Surrogate-model predictions

Task: estimate the ML-r²SCAN+rVV10 result for trigonal V$_6$C$_5$(0001)/orthorhombic Si$_2$N$_2$O(010) (remark: this method failed a lab check: work of separation).
Answer: work of separation 2.8 J/m²

Task: estimate the ML-r²SCAN+rVV10 result for rhombohedral AlF$_3$(01-12)/rhombohedral B(01-12).
Answer: work of separation 1.9 J/m²

Task: estimate the ML-r²SCAN+rVV10 result for orthorhombic Cr$_3$C(001)/orthorhombic HfSi$_2$(010).
Answer: work of separation 5.2 J/m²

Q: What does ML-r²SCAN+rVV10 give for tetragonal Hf$_2$Ge(112)/cubic NiSi$_2$(110)?
A: The work of separation is 3.1 J/m².